Rough figures, taken from calculations and perturbed at random

Within approximate r2SCAN, N migration by the vacancy mechanism in SiC (space group F-43m) (3C, on C's site, paired with a vacancy of C, charge +1) is found to have a kinetic barrier to long-range diffusion (in all three dimensions) of 3.95 eV.

Within approximate HSE06, Pt on interstitial sites in charge state +1 in InP (zinc-blende, unpaired electrons: 1) is found to have a migration energy (in all three dimensions) of 1.03 eV.

Diffusing Au interstitials carrying total charge +1 in SiO2 (space group P3221) (α-quartz) was studied in approximate HSE06, where its diffusion barrier (along [0 0 1]) equals 0.19 eV.

Interstitial Pt atoms carrying total charge 0 in LiTaO3 (space group R3c) (rhombohedral) was studied in approximate r2SCAN, where its kinetic barrier to long-range diffusion (along [2 1 1]) equals 0.61 eV.

Mo_i(+2) in α-Al2O3 (unpaired electrons: 2) was studied in approximate HSE06 (remark: 1 of the search's elastic bands or relaxations gave no result, which could hide a lower path), where its long-range migration barrier (along [0 0 1]) equals 3.19 eV.

F in interstitial configuration in charge state -1 in zinc-blende CdTe was studied in approximate r2SCAN, where its energy barrier for diffusion (excluding formation) (in all three dimensions) equals 0.6 eV.

C migration by the vacancy mechanism in Si (space group Fd-3m) (diamond-cubic, on Si's site, paired with a vacancy of Si, charge 0, unpaired electrons: 2) was studied in approximate r2SCAN (remark: If the spin changes on the way, to 0 unpaired electrons, the barrier in r2SCAN could be as low as 2.46 eV; If the spin changes on the way, to 0 unpaired electrons, the barrier in HSE06 could be as low as 2.37 eV), where its diffusion barrier (in all three dimensions) equals 2.98 eV.

Within approximate r2SCAN, Fe in interstitial configuration in charge state +1 in Si3N4 (space group P63/m) (β-phase, unpaired electrons: 3) is found to have a hopping barrier for long-range diffusion (along [0 0 1]) of 0.07 eV.

Within approximate r2SCAN, the +1 state of Zr_i in GaSb (zinc-blende, unpaired electrons: 3) (remark: If the spin changes on the way, to 1 unpaired electrons, the barrier in r2SCAN could be as low as 1.47 eV) is found to have a migration enthalpy (in all three dimensions) of 1.93 eV.

Within approximate r2SCAN, He on interstitial sites in charge state 0 in BeO (wurtzite) is found to have a migration barrier (along [0 0 1]) of 2.24 eV.

Within approximate r2SCAN, diffusing Mg interstitials, q = +2 in hexagonal La2O3 (remark: The lowest form's or the saddle's largest moves, in the smaller cell and then in HSE06, add up to over 0.8 Å, so HSE06's value is less sure) is found to have an energy barrier for diffusion (excluding formation) (within the (0 0 1) plane) of 1.05 eV.

Cu(i) [+2] in Sc2O3 (bixbyite, unpaired electrons: 1) was studied in approximate r2SCAN, where its migration energy (in all three dimensions) equals 0.33 eV.

Within approximate r2SCAN, interstitially diffusing W carrying total charge +3 in zinc-blende ZnSe (unpaired electrons: 3) is found to have an activation energy for migration (in all three dimensions) of 1.95 eV.

In substituting Hf and migrating via a Hf vacancy in the -5 charge state in HfO2 (space group Pca21) (polar orthorhombic) was studied in approximate r2SCAN (remark: The guest and the vacancy have formal charges of one sign, so they may repel, and be kept together only by the definition; The r2SCAN search in 96 sites also met a path whose top is at only about 2.2 eV), where its long-range migration barrier (within the (0 1 0) plane) equals 2.63 eV.

The 0 state of diffusing Zn interstitials in zinc-blende GaP was studied in approximate r2SCAN, where its migration energy (in all three dimensions) equals 1.01 eV.

Iron migration by the interstitial mechanism in MoS2 (space group P63/mmc) (bulk 2H, charge +1, unpaired electrons: 3) was studied in approximate r2SCAN, where its migration barrier (within the (0 0 1) plane) equals 0.61 eV.

Within approximate HSE06, interstitial N in charge state +1 in CaF2 (space group Fm-3m) (fluorite-type, unpaired electrons: 2) is found to have an energy barrier for diffusion (excluding formation) (in all three dimensions) of 0.82 eV.

Within approximate r2SCAN, interstitially diffusing Ar, q = 0 in ZnTe (space group F-43m) (zinc-blende) is found to have a migration barrier (in all three dimensions) of 0.92 eV.

Within approximate HSE06, interstitial Co, q = +3 in In2O3 (bixbyite) (remark: At the highest saddle the closed shell isn't the lowest electronic state; If the spin changes on the way, to 2 unpaired electrons, the barrier in r2SCAN in the smaller cell could be as low as 1.27 eV; If the spin changes on the way, to 4 unpaired electrons, the barrier in r2SCAN could be as low as 1.04 eV; If the spin changes on the way, to 4 unpaired electrons, the barrier in HSE06 could be as low as 0.83 eV) is found to have a migration energy (in all three dimensions) of 1.75 eV.